ML-HSE06 gives the (1 1 0) face of monoclinic AgFe(CO3)2 (No. 15) (from the bulk band edges) an ionization potential of 7.91 eV. ML-r²SCAN gives the (0 0 1) face of orthorhombic SrGe4O9 (No. 59) (from the bulk band edges) an ionization potential of 6.92 eV. ML-r²SCAN+rVV10 predicts that the (1 1 0) face of orthorhombic GeBi2Te4 (No. 55) (from the bulk band edges) has an ionization potential of 4.58 eV. ML-HSE06 predicts that the (10-13) face of hexagonal K6MgTe4 (No. 186) (from the bulk band edges) has an ionization potential of 3.83 eV. ML-HSE06 predicts that the (0 1 0) face of orthorhombic SrTe (No. 19) (from the bulk band edges) has an ionization potential of 4.90 eV. ML-HSE06 gives the (001) surface of BiIn7Te12 (C2/m) (from the bulk band edges) an ionization potential of 5.42 eV. ML-r²SCAN predicts that the (0 1 0) face of orthorhombic BaSrSi (No. 62) (from the bulk band edges) has an ionization potential of 2.50 eV. ML-HSE06 predicts that the (21-31) surface of K2Sr11Hf3Te9Se9 (R3m) (from the bulk band edges) has an ionization potential of 4.55 eV. ML-HSE06 predicts that the (4 0 -1) face of monoclinic HgAs2O4 (No. 5) (from the bulk band edges) has an ionization potential of 6.96 eV. ML-HSE06 gives the (1 1 0) face of tetragonal TiCrSbO6 (No. 102) (from the bulk band edges) an ionization potential of 8.37 eV. ML-r²SCAN gives the (11-2) surface of Na6HCl5 (C2/m) (from the bulk band edges) an ionization potential of 5.91 eV. ML-r²SCAN predicts that the (1 1 1) face of triclinic LaNbO4 (No. 2) (from the bulk band edges) has an ionization potential of 6.97 eV. ML-HSE06 predicts that the (1 1 0) face of triclinic GaV2O6 (No. 2) (from the bulk band edges) has an ionization potential of 7.27 eV. ML-r²SCAN predicts that the (0 0 1) face of orthorhombic La2ZrO5 (No. 62) (from the bulk band edges) has an ionization potential of 5.59 eV. ML-HSE06 predicts that the (1 1 -1) face of monoclinic Ba2SiTe2S2 (No. 11) (from the bulk band edges) has an ionization potential of 4.68 eV. ML-r²SCAN predicts that the (2 1 0) face of cubic ScN (No. 225) (from the bulk band edges) has an ionization potential of 3.59 eV.